Estimates, from a fitted model

Columns: ML-estimated high-frequency dielectric constant; ML-estimated band gap E_g [eV]; ML-estimated volume per atom V₀ [Å^3]; ML-estimated shear modulus [GPa]
K6Ta3.63Nb0.37S22: 4.85, 2.02, 25.4, 10
V4.5Ga4.5O17: 4.13, 3.09, 12.05, 51
Cd3Cr2Si3P10: 12.6, 0.77, 19.05, 40
Al0.12Ga0.361Pd0.019In0.5P: 9.1, 1.95, 22.8, 40
MgBa2P2: 7.6, 1.37, 29.8, 22
AuF: 4.57, 2.39, 17.42, 6.8
VGaBa2O6: 3.98, 2.93, 14.74, 47
Sr1.66Eu0.34GeS4: 4.65, 2.38, 24.9, 21